Machine-learning estimates, not calculations

Calculations on the (Coᵢ + Cᵢ) complex in 2H-tungsten disulfide (P6₃/mmc, #194) with estimated HSE06 (remark: shallow levels aren't counted) yield a (+1/0) thermodynamic transition level above the valence band edge of 0.77 eV. Calculations on interstitial Cr next to interstitial F in monoclinic HfO2 (P21/c) with estimated HSE06 (remark: shallow levels aren't counted) yield a (0/−1) thermodynamic transition level above the valence band edge of 4 eV. Calculations on the (Ti_Mg + Al_Mg) complex in periclase (magnesium oxide) with ML-HSE06 (remark: shallow levels aren't counted) yield a (+2/+1) thermodynamic transition level above the valence band edge of 4.51 eV. Calculations on the (Hᵢ + F_Te) complex in zinc blende cadmium telluride with surrogate HSE06 (remark: shallow levels aren't counted) yield a (+2/0) thermodynamic transition level above the valence band edge of 0.84 eV. With ML-predicted HSE06, we obtain for Be on In's site next to interstitial C in bixbyite In2O3 (Ia-3) (remark: shallow levels aren't counted) a (+3/+1) thermodynamic transition level above the valence band edge of 2.33 eV. Calculations on the (F_N + B_N) complex in h-boron nitride with estimated HSE06 (remark: shallow levels aren't counted) yield a (−1/−2) thermodynamic transition level above the valence band edge of 4.87 eV. With surrogate HSE06, we obtain for the (Niᵢ + Sc_La) complex in A-type lanthanum oxide (remark: shallow levels aren't counted) a (+3/+2) thermodynamic transition level above the valence band edge of 0.95 eV. Calculations on the (Y_Ca + N_F) complex in cubic calcium fluoride with surrogate HSE06 (remark: shallow levels aren't counted) yield a (+4/+3) thermodynamic transition level above the valence band edge of 1.49 eV. Calculations on the (Nᵢ + Hᵢ) complex in wurtzite aluminum nitride with surrogate HSE06 (remark: shallow levels aren't counted) yield a (−2/−4) thermodynamic transition level above the valence band edge of 5.58 eV. Calculations on the (Ti_Zn + Ti_Zn) complex in zinc blende ZnSe (F-43m, #216) with ML-HSE06 (remark: shallow levels aren't counted) yield a (+1/0) thermodynamic transition level above the valence band edge of 1.65 eV. Calculations on the (Cd_Zr + Al_Zr) complex in monoclinic zirconia with ML-HSE06 (remark: shallow levels aren't counted) yield a (0/−1) thermodynamic transition level above the valence band edge of 0.97 eV. Calculations on the (Hᵢ + In_Be) complex in α-beryllium oxide with surrogate HSE06 (remark: shallow levels aren't counted) yield a (0/−2) thermodynamic transition level above the valence band edge of 8.3 eV.